Estimates, from a fitted model

# ML-estimated linear thermal expansion coefficient [10⁻⁶ K⁻¹]; ML-estimated incompressibility [GPa]
MgZnY0.12Fe3.88O8 is 8.2 170
Fe1.07Rh0.93 (Pm-3m, cubic) is 9.3 200
Ca4Y0.95Dy0.05B3O10 is 7.1 100
HfW1.95Cr0.05O8 is -8.7 90
Mg5FeO6 (C2/m, monoclinic) is 11.0 160
Rh0.3Ni4Sb11.9Ge0.1 is 12.4 90
TiAlVCo is 10.7 150
KNi is 34.0 16
Gd4Mo4S11 is 10.8 100
LiHoGe is 14.4 66
Si0.4Ti3Ge0.6C2 is 9.2 170
Cs2SiTe3 is 30.5 12
Yb2Ge0.02Si1.98O7 is 4.8 150
V2Pt3O8 is 8.3 90
MoSr2O5 is 13.5 70
Sr3P2 is 16.8 42
Na2Zr(BO3)2 is 13.4 68
HP4N7 is 7.9 110
Zr3SnO8 is 6.2 190
Ga2PbSi2O8 is 4.9 74
Ag0.97Au0.03 is 19.0 110
BaNaSe2 is 20.8 30
Ba3In2(AsO4)4 is 10.9 65
Ca4Ni4Ge3 (C2/c, monoclinic) is 16.3 65
ZnAg2Cl4 is 21.9 21
CsBeCl3 is 36.8 12
ZnAgSb is 20.3 64
KZr2Al0.2Fe0.8O6 is 6.9 140
Sc3Al9Ga4GeC13 is 7.8 150
Cd0.86Sr0.14O is 13.3 130
Si136N24 is 5.0 100
SrEu2Ba2O6 is 11.0 90